Task: estimate the ML-r2SCAN+D3 result for Ge–As–Te–Se glass (12 at.% Ge, 52 at.% As, 14 at.% Te and 22 at.% Se) (remark: a learned potential made the glass).
Answer: estimated electronic band gap ignoring tail states 1.3 eV